# Approximate values from a learned model (not first-principles results)

- Mn3Fe on amorphous Al2O3: ML-r2SCAN meta-GGA (remark: a learned potential made the glass) unrelaxed work of separation 2.2 J m⁻²
- Li4SrN2 (space group Pc, no. 7): ML-r2SCAN meta-GGA effective mass of holes 3 m_0
- Ba0.5Sr0.5Zr0.25Ti0.75O3/K0.5Ag0.5Ta0.75Sb0.25O3, (001) orientation, at the in-plane lattice constant of SrTiO3: an ML model of a dielectric-dependent hybrid + SOC (remark: this method failed a lab check) conduction band offset of K0.5Ag0.5Ta0.75Sb0.25O3 with respect to Ba0.5Sr0.5Zr0.25Ti0.75O3 0.2 eV
- ZrSiTe–PdS2 monolayer interface: ML-r2SCAN+rVV10 with HSE06 band edges (remark: this method failed a lab check) Schottky barrier to the conduction band 0.9 eV
- GaP/GaAs on GaAs(110): ML-HSE06 + SOC (remark: this method failed a lab check) conduction band offset of GaAs with respect to GaP -0.1 eV
- zirconium (Zr) (space group P6_3/mmc, no. 194), isolated Pd impurity: ML-r2SCAN meta-GGA E_sol relative to the pure solute element -0.5 eV
- melt-quenched amorphous SiTaTiON (18.7 at.% Si, 12.7 at.% Ta, 2 at.% Ti, 53.3 at.% O and 13.3 at.% N): ML-r2SCAN meta-GGA (remark: a learned potential made the glass) predicted Eg (with band tails) 2.5 eV
- amorphous In77Mo23 oxynitride with 18% N: ML-r2SCAN meta-GGA (remark: a learned potential made the glass) dielectric constant κ (static) 19